Task: estimate the ML model of the study of adsorption in HSE06 (starting from r2SCAN's structures) result for Zn2GeS4(101) in I-42m.
Answer: HSE06-calculated hydrogen adsorption energy ΔE_H 1.0 eV

Task: estimate the ML-r2SCAN meta-GGA result for Co5Si9P in P3m1.
Answer: plasma frequency ωp 4.8 eV

Task: estimate the ML-DD-RSH-CAM with spin-orbit coupling result for Li6USe6 in R-3m.
Answer: predicted band gap 2.2 eV

Q: What does ML-r2SCAN meta-GGA give for NaBe2Ge2P6 in C2?
A: The effective mass of holes is 0.7 mₑ.

Q: What does ML-r2SCAN meta-GGA give for non-crystalline Te–Ti–O–N (32.5 at.% Te, 2.8 at.% Ti, 52.3 at.% O and 12.3 at.% N) (remark: a learned potential made the glass)?
A: The energy of formation is -1.3 eV/atom.

Task: estimate the ML model of the study of adsorption in HSE06+D4 (starting from r2SCAN's structures) result for a (112) slab of molybdenum manganese carbide (Mo2MnC2) in Immm.
Answer: energy change on oxygen adsorption using the HSE06 hybrid functional with Grimme's D4 dispersion -0.9 eV

Task: estimate the ML-HSE06 hybrid DFT result for CaTa2Zn2Sn4O16 in C2/m (remark: without LO-TO splitting).
Answer: highest optical phonon frequency at Γ 812 cm-1

Task: estimate the ML-r2SCAN meta-GGA result for Sc2S2CuAg2Zn in P-4m2.
Answer: plasma frequency ωp 4.0 eV